Crystal, Space group, System, Functional, Result
Sr3La2Ni, No. 71, -, ML-r²SCAN, highest plasma frequency 2.44 eV
Sr5Se4O, Pba2, -, ML-r2SCAN+rVV10, highest phonon frequency 377 cm-1
SrV2(Pa2O7)2, P-1, -, ML-r2SCAN+U and HSE06, strongest infrared line's intensity 3645 km/mol
RbSrVSe4, No. 11, at 300 K, ML-r2SCAN+rVV10, frequency below which heat is carried (50%) 28.5 cm-1
Mg25Al3Ir, No. 225, -, ML-r²SCAN, interband ε2 (1 eV) 80
K26ScNb7O32, No. 1, -, ML-HSE06, predicted least direct gap 4.64 eV
Ir3Bi, No. 221, -, ML-r²SCAN, cohesive energy 5.50 eV/atom
HoPtMg6, P4/mmm, -, ML-r²SCAN, interband ε2 (0.75 eV) 57
Mn4La2Sb3O2, I4/mmm, -, ML-r2SCAN+rVV10, permittivity at 633 nm (ε1) 10.5
VPd4Ni4, No. 139, -, ML-r²SCAN, formation energy with spin-orbit coupling -0.09 eV/atom
CrCoNiRh, No. 47, -, ML-r²SCAN, unscreened plasma energy of free electrons 4.91 eV
K2AgBrF8, No. 71, -, ML-r²SCAN, predicted least direct gap 1.88 eV
C28H34Cl4Cu2N4O2, No. 1, -, ML-r2SCAN+rVV10 shifted to the HSE06 gap, refractive index at 589 nm 1.84
K2Cu(CO3)2, No. 2, -, ML-r²SCAN, predicted least direct gap 1.62 eV
HfFe2Ge4, Immm, -, ML-r²SCAN, largest spin moment within a sphere 2.01 μB
LaZn2Ge2, No. 129, -, ML-r²SCAN, plasmonic quality −ε1/ε2 at 633 nm 0.03